Calculated results with some random noise added

approximate HSE06 predicts that the nearest-neighbour configuration of a single C atom replacing N and Be substituting for Al in wurtzite AlN [P63mc] (remark: Be_Al–C_N(+6) can rearrange into a lower defect; Be_Al–C_N(+6) may not be converged; C_N(+5) may not be converged) has a pair binding energy (Be_Al(0) + C_N(+5) + h⁺ → Be_Al–C_N(+6)) of 3.57 eV.